Rough figures, taken from calculations and perturbed at random.

With approximate HSE06 + spin-orbit coupling, the segregation energy from the bulk for the S-for-Si substitution at plane 2, site 2 (4-fold coordinated by Si) in a-Pt0.50Si0.50-on-Si contact sample 4 is -1.62 eV.
When As substituting for Ge in the amorphous layer at the Ti0.33(Si,Ge)0.67/Si0.5Ge0.5 interface (site 5, coordinated by 5 Ti, 1 Ge and 1 Si, sample 2) is treated with approximate r²SCAN (VASP, unrelaxed, k points: 4), the segregation energy from the bulk is -1.01 eV.
For the S_Ge defect coordinated to 1 Ti and 4 Ge at site 4 in plane 2 of Ge/a-Ti0.50Ge0.50 junction sample 2, the approximate r²SCAN (VASP, relaxed) segregation energy from the bulk is -1.57 eV.
The approximate r²SCAN (VASP, unrelaxed, k points: 4, spin orbit: False) functional places the segregation energy from the bulk for Sn_Ge at the a-Ni0.50(Si,Ge)0.50/Si0.5Ge0.5 interface (layer 1, site 3, neighbors: 1 Ni + 1 Ge + 2 Si, sample 2) at about -0.07 eV.
